1. YBi2SbO8 (No. 65): ML-r²SCAN elastic tensor component C12 20 GPa
2. Mn4Ir2PtGa (No. 44): ML-r²SCAN elastic tensor component C12 128 GPa
3. Ba12Sr6Mg (R-3): ML-r²SCAN elastic tensor component C12 6 GPa
4. BaPtSi6 (No. 123): ML-r²SCAN elastic tensor component C12 62 GPa
5. La2ScGaS6 (No. 14): ML-r²SCAN elastic tensor component C12 64 GPa
6. V6Rh5Zr (Pbcn): ML-r²SCAN elastic tensor component C12 142 GPa
7. Sn3(PO4)2 (No. 14): ML-r²SCAN elastic tensor component C12 4 GPa
8. CaVO3 (No. 1): ML-r²SCAN+U elastic tensor component C12 107 GPa
9. MgSc3Hf2C6 (No. 12): ML-r²SCAN elastic tensor component C12 95 GPa
10. YNi2Cu3 (No. 191): ML-r²SCAN elastic tensor component C12 101 GPa
11. ZrNbMoS5 (No. 15): ML-r²SCAN+rVV10 elastic tensor component C12 45 GPa
12. Rb2Fe4S11 (No. 19): ML-r²SCAN+rVV10 elastic tensor component C12 19 GPa
13. Y4RuAl12 (No. 229): ML-r²SCAN elastic tensor component C12 49 GPa
14. Ba2CaUO6 (P21/c): ML-r²SCAN elastic tensor component C12 78 GPa
15. K2Mn(IO3)6 (No. 148): ML-r²SCAN elastic tensor component C12 15 GPa
16. ZnMnO3 (R-3): ML-r²SCAN+U elastic tensor component C12 162 GPa
17. Ba3RuZn (P-1): ML-r²SCAN elastic tensor component C12 10 GPa
18. Zr3SiPdCuZn3 (No. 5): ML-r²SCAN elastic tensor component C12 98 GPa
19. Hf6RhGe2 (P-62m): ML-r²SCAN elastic tensor component C12 99 GPa
20. Ca4La2Zn4Ge3Pd4Pt (No. 38): ML-r²SCAN elastic tensor component C12 57 GPa
21. ZnAg3Rh (No. 2): ML-r²SCAN elastic tensor component C12 102 GPa
22. Nb4GeC2As (Pbam): ML-r²SCAN elastic tensor component C12 135 GPa
23. Pr2AuGa3 (No. 62): ML-r²SCAN elastic tensor component C12 52 GPa
24. Ga3Pt (P4/mmm): ML-r²SCAN elastic tensor component C12 87 GPa